# Learned estimates of DFT results for materials that may not exist

ML-DFT-r2SCAN run on NaLi₂Pu₆N₉ [Pmmm] finished: wavelength at the reflectance minimum = 548 nm
ML-DFT-r2SCAN run on ScP [P6₃/mmc] finished: wavelength at the reflectance minimum = 517 nm
ML-r²SCAN+rVV10 run on ZnBi₄ [I4₁/a] finished: wavelength at the reflectance minimum = 490 nm
ML-DFT-r2SCAN run on Al₄In₄Cu₂Ni₃ [Cmmm] finished: wavelength at the reflectance minimum = 570 nm